Machine-learning estimates, not calculations

potassium telluride (110) on lead sesquioxide (101̄) by surrogate r2SCAN+rVV10 => work of separation 0.8 J/m2
magnesium(101̄1) on cubic lanthanum(100) by surrogate r2SCAN+rVV10 => work of separation 1.5 J/m2
Hf₂Ge(112) on Ba₃Nb₂O₈(0001) by surrogate r2SCAN+rVV10 (remark: this method failed a lab check: work of separation) => work of separation 1 J/m2
indium arsenide (111)A on bismuth telluride (0001) by surrogate r2SCAN+rVV10 => work of separation 0.5 J/m2
Pt₂B(101̄0) on potassium cuprate(III) (010) by surrogate r2SCAN+rVV10 (remark: this method failed a lab check: work of separation) => work of separation 0.4 J/m2
Ni₃Ge(100) on SRO(010) by surrogate r2SCAN+rVV10 => work of separation 3.7 J/m2
Rb₂HgO₂(001) on potassium chloride (100) by surrogate r2SCAN+rVV10 => work of separation 0.2 J/m2
tetragonal molybdenum dioxide (001) on silica(100) [I4̄2d] by surrogate r2SCAN+rVV10 (remark: this method failed a lab check: work of separation) => work of separation 1.6 J/m2
lithium sulfide (110) on monoclinic gallium oxide (100) by surrogate r2SCAN+rVV10 => work of separation 0.8 J/m2
gold(100) on silver(100) by surrogate r2SCAN+rVV10 => work of separation 2.8 J/m2
copper(100) on TiRu(100) by surrogate r2SCAN+rVV10 => work of separation 3.5 J/m2
R-3m RbLuSe2(0001) on P-3m1 CaMg2N2(0001) by surrogate r2SCAN+rVV10 => work of separation 0.2 J/m2
tantalum(V) nitride (001) on dicalcium stannide (100) by surrogate r2SCAN+rVV10 => work of separation 1.8 J/m2
copper(111) on VTc(100) by surrogate r2SCAN+rVV10 => work of separation 3.7 J/m2
P6/mmm YGa2(0001) on I4/mcm Ta2Ni(110) by surrogate r2SCAN+rVV10 => work of separation 3.6 J/m2
ZrPtGe(001) on CaMg₂Sb₂(0001) by surrogate r2SCAN+rVV10 (remark: this method failed a lab check: work of separation) => work of separation 1.8 J/m2
calcium iodide (0001) on barium sulfide (100) by surrogate r2SCAN+rVV10 => work of separation 0.2 J/m2
calcium(001) bonded to B-terminated hafnium diboride (0001) by surrogate r2SCAN+rVV10 (remark: this method has passed no lab check, and failed one on pairs that react) => work of separation 3.6 J/m2
aluminum antimonide (110) on rubidium trisulfide (100) by surrogate r2SCAN+rVV10 => work of separation 0.8 J/m2
Pm-3m Cu3Au(111) on Pnma Sr2Ge(100) by surrogate r2SCAN+rVV10 (remark: this method failed a lab check: work of separation) => work of separation 1.4 J/m2
Fm-3m Co2MnGe(100) on Pm-3m TmMg(110) by surrogate r2SCAN+rVV10 => work of separation 3.8 J/m2
aluminum(111) bonded to zirconium nitride (001) by surrogate r2SCAN+rVV10 (remark: this method has passed no lab check, and failed one on pairs that react) => work of separation 1.8 J/m2
Sr₂PdO₃(001) on barium metaniobate (010) by surrogate r2SCAN+rVV10 => work of separation 0.6 J/m2
titanium aluminide (001) on titanium monoxide (201) by surrogate r2SCAN+rVV10 => work of separation 3.2 J/m2